formula	symmetry	case	method	remark	result
orthorhombic La₈MnIr₂₄Sn₁₅	No. 35	(1 1 1)-oriented surface	ML-r2SCAN	-	specific surface energy 1.51 J/m^2
Li2ScYO4	P21/c	-	ML-r²SCAN+U	-	estimated Eg 4.70 eV
Ga2Ti2Sn2O9	Pbcn	O vacancy	ML-DD-RSH-CAM	further charges may be stable	(0/+1) defect level above the top of the valence band 2.44 eV
trigonal SbCoPtO₆	No. 163	-	ML-r²SCAN+U	without LO-TO splitting	highest-frequency Γ mode without LO–TO splitting 685 cm-1
Ca12Zn5In5Au2	P-4m2	-	ML-r2SCAN	-	room-temperature resistivity 43.0 micro-ohm cm
I41/amd HfSiO4(101) on P-3m1 BaMg2As2(0001), fit 2	-	-	ML-r²SCAN+rVV10	this method failed a lab check	ideal work of separation (W_sep) 1.49 J/m^2
KSbO3/Ba0.5Sr0.5GeO3 on KTaO3(001)	-	-	an ML model of a dielectric-dependent hybrid + SOC	this method failed a lab check	valence band offset ΔEv (positive if lower in the second layer) -0.64 eV
monoclinic MnCr₂H₆N₂Cl₈	No. 4	-	ML-r²SCAN+U+rVV10	-	hole mass 8.9 m_0
platinum in aluminum at 800 K	-	-	ML-r2SCAN	-	grain-boundary segregation free energy ΔG_seg -0.56 eV
BaBe3S4	P-43m	Al on Be's site	ML-r²SCAN+rVV10 with HSE06 band edges	further charges may be stable	(0/+1) defect level above the top of the valence band 3.17 eV
amorphous As37Ga19S23Te21	-	-	ML-r²SCAN+D3	a learned potential made the glass	estimated electronic band gap ignoring tail states 1.35 eV
monoclinic Ni₈AlB₂	No. 12	-	ML-r2SCAN	-	shear modulus 74 GPa